A fitted model's guesses for materials that may not exist (not simulated directly)

| compound | symmetry | case | theory | remark | result |
|---|---|---|---|---|---|
| Cr3Zr on amorphous Al2O3 with 4.5 O/nm² between them | - | - | ML-r2SCAN | a learned potential made the glass; this method failed a lab check | eWF 3.93 eV |
| Ac₂Mg₃O₆ | C2/m | - | ML-r2SCAN | - | modulus of rigidity (G) 52 GPa |
| BiS₄Ta | Pna2₁ | point defect Ta(Bi) | ML-DD-RSH-CAM | further charges may be stable | (+1/0) defect level above the top of the valence band 1.41 eV |
| IrSb in contact with a-Al₂O₃, with 4.5 interfacial O atoms per nm² | - | - | ML-r2SCAN | a learned potential made the glass | work of separation W_sep without relaxation 1.59 J/m^2 |
| CdCsSe₂Tl | C2/m | - | ML-r²SCAN+rVV10 | without LO-TO splitting | highest-frequency Γ mode without LO–TO splitting 181 cm-1 |
| a-Ga₃₄Si₁₈Sb₁₂Te₃₆ | - | - | ML-r²SCAN with HSE06's shift | a learned potential made the glass; this method failed a lab check | estimated Tauc band gap 0.78 eV |
| LuAl3Ag6PdO10 | Cm | - | ML-r²SCAN+rVV10 | - | estimated band gap 0.81 eV |
| Mn₂P₂S₇ | C2 | - | ML-TASK | - | estimated band gap 2.26 eV |
| a-(La₂O₃)₀.₆₁₁(Y₂O₃)₀.₂₄₁(ZrO₂)₀.₁₄₈ | - | - | ML-r²SCAN+rVV10 | a learned potential made the glass | E-modulus 87 GPa |
| Li6ZrZn3Si2N8 | Cm | - | ML-r2SCAN | - | static dielectric constant ε0 14.0 |
| Cr₆S₈U (011̄2) surface | R3̄ | - | an ML model of the study of adsorption in HSE06+D4 (starting from r²SCAN's structures) | - | adsorption energy of nitrogen from HSE06 with the D4 dispersion correction -0.24 eV |
| BaLi₂S₄Sn | I222 | - | ML-HSE06 | - | estimated band gap 3.36 eV |
| amorphous Ga7S93 | - | - | ML-r²SCAN+rVV10 | a learned potential made the glass | density 2.17 g/cm³ |
| Nb4GeB4C | R3m | - | ML-r2SCAN | - | resistivity ρ at 300 K 22.4 μΩ-cm |
| CrGeNaS₃ | Cmcm | - | ML-r2SCAN | - | average electron effective mass 1.34 m₀ |
| GeMgN₂ | R3̄m | point defect Nᵢ | ML-HSE06 | further charges may be stable | (0/-1) defect level above the top of the valence band 2.37 eV |
| amorphous SiO₂/HfO₂ with a mixed-oxide dipole layer (50% La, 50% Ta) | - | - | ML-r2SCAN | a learned potential made the glass; this method failed a lab check; the HfO2 is largely crystalline | threshold voltage shift -0.363 V |
| CdSb-type ZnAs(010)/half-Heusler YPtSb(110) junction | - | - | ML-r²SCAN+rVV10 | this method failed a lab check | interface separation energy 1.32 J/m^2 |
| Al₃Ca₂Si₅ (101) surface | Pm | - | ML-r2SCAN | - | specific surface energy 0.77 J/m^2 |
| B₄C₂N₃Na | C2/c | point defect Va(N)⁰, N-rich chemical potentials | ML-r2SCAN | - | ΔEf 7.21 eV |
| a-(Y₂O₃)₀.₄₃₉(BaO)₀.₃₄₅(SiO₂)₀.₂₁₆ | - | - | ML-r²SCAN+rVV10 | a learned potential made the glass | density 4.89 g/cm³ |
| α-MgO₄S (010) surface | - | from the bulk band edges | ML-r2SCAN | - | valence band maximum below the vacuum level 8.95 eV |
| a-B₀.₇₂Si₀.₂₈O₀.₆₅₆N₀.₆₅₆ | - | - | ML-r²SCAN+rVV10 | a learned potential made the glass | density 2.17 g/cm³ |
| K₆O₇Ti₂ | P2₁/c | point defect Va(K) | ML-r²SCAN with HSE06 band edges | further charges may be stable | (0/-1) defect level above the top of the valence band 1.32 eV |